Surrogate-model predictions

{"compound": "hexagonal Zr(0001)/tetragonal W₅Si₃(101) interface", "method": "surrogate r2SCAN+rVV10", "work of separation (WoS) [J/m2]": 4.4}